Lu2Pb2W4O17 [P-1] was studied in ML-DFT-r2SCAN, where its mean electron effective mass equals 4.1 m_e.
Within ML-DFT-r2SCAN, Sr2CaV2O8 [R-3m] is found to have a mean electron effective mass of 2.53 m_e.
Within ML-r2SCAN+U, BiV2HfSe6 [Cmcm] is found to have a mean electron effective mass of 2.43 m_e.
SrIn4Si3O13 [P63] was studied in ML-DFT-r2SCAN, where its mean electron effective mass equals 0.39 m_e.
Within ML-r2SCAN+U, LiCoCu4Si5O14 [P-1] is found to have a mean electron effective mass of 4.7 m_e.
Sr5EuYAl(BO3)6 [P1] was studied in ML-DFT-r2SCAN, where its mean electron effective mass equals 0.56 m_e.
Th2Mg11NiO16 [P3m1] was studied in ML-r2SCAN+U, where its mean electron effective mass equals 9.3 m_e.
Within ML-r2SCAN+rVV10, C7H11ClCuN2O [P-1] is found to have a mean electron effective mass of 18.4 m_e.
CeMgSbO [P4/nmm] was studied in ML-DFT-r2SCAN, where its mean electron effective mass equals 1.50 m_e.
ordered ZnSn0.4Si0.6N2 [I-4] was studied in ML-r2SCAN+rVV10, where its mean electron effective mass equals 0.263 m_e.
Within ML-DFT-r2SCAN, Bi3ScO6 [R-3] is found to have a mean electron effective mass of 0.98 m_e.
C11H18N4O2S2 [P-1] was studied in ML-r2SCAN+rVV10, where its mean electron effective mass equals 6.0 m_e.
Within ML-DFT-r2SCAN, SnGeSiS6 [P42nm] is found to have a mean electron effective mass of 0.47 m_e.
C15H12F2N4O [P-1] was studied in ML-r2SCAN+rVV10, where its mean electron effective mass equals 7.2 m_e.
Within ML-DFT-r2SCAN, Pa2V3Ag2AsO16 [P-1] is found to have a mean electron effective mass of 12.4 m_e.
Within ML-r2SCAN+rVV10, Rb4AlCrCo2S8 [I-4m2] is found to have a mean electron effective mass of 4.5 m_e.
GdGaAl22Ge6O48 [P1] was studied in ML-DFT-r2SCAN, where its mean electron effective mass equals 0.51 m_e.
Within ML-r2SCAN+U, Sr7ThMnZr7O24 [R3m] is found to have a mean electron effective mass of 1.10 m_e.
K7Al2Sn2Ge2P7 [P-3m1] was studied in ML-r2SCAN+rVV10, where its mean electron effective mass equals 0.45 m_e.
MgSbO2Cl [P21/m] was studied in ML-r2SCAN+rVV10, where its mean electron effective mass equals 0.84 m_e.
Within ML-DFT-r2SCAN, KNaPtO2 [P21/c] is found to have a mean electron effective mass of 3.5 m_e.
Bi2CuF12 [P-1] was studied in ML-r2SCAN+rVV10, where its mean electron effective mass equals 1.50 m_e.
IrPtF6 [Cc] was studied in ML-DFT-r2SCAN, where its mean electron effective mass equals 9.9 m_e.
Within ML-DFT-r2SCAN, Ca2RuSbO6 [P21/c] is found to have a mean electron effective mass of 8.7 m_e.